Surrogate-model predictions

- trigonal ZrTe2 (0001) on a cubic SrTe (100) substrate: surrogate r2SCAN+rVV10 (remark: this method failed a lab check: work of separation) work of separation 0.3 J/m²